Surrogate-model predictions

[ML-predicted r²SCAN] Si (Fd-3m, no. 227), interstitial carbon diffusion, diamond-cubic, charge state -2: migration barrier = 0.67 eV
[estimated r²SCAN] AlAs (F-43m), F migration by the vacancy mechanism, zinc-blende, on As's site, paired with a vacancy of As, charge +3: migration barrier = 2.29 eV